Properties predicted by machine learning for materials that may not exist (not simulated directly)

| compound | space group | method | bulk elastic modulus [GPa] |
|---|---|---|---|
| Al₇Cd₃B₁₂ | P-31m | ML-r2SCAN meta-GGA | 117 |
| InLi₆ | R-3m | ML-r2SCAN meta-GGA | 19.5 |
| BiRuSe₃O₉ | P2₁2₁2₁ | ML-r²SCAN+U | 40.4 |
| ReV₂C | Cmcm | ML-r2SCAN meta-GGA | 302 |
| Ag₂La₃ | P4/mbm | ML-r2SCAN meta-GGA | 43.8 |
| SnY₂Sb | R-3m | ML-r2SCAN meta-GGA | 60 |
| ZnSr₂P | Amm2 | ML-r²SCAN+rVV10 | 40.5 |
| Zr₈C₄N₃ | C2/m | ML-r²SCAN+rVV10 | 223 |